# Values estimated by a neural network for materials that may not exist (not first-principles results)

* MnReAsO7 in P-3: ML-r2SCAN+U direction-averaged coefficient of linear thermal expansion (CLTE) at 300 K 12.5 10⁻⁶/K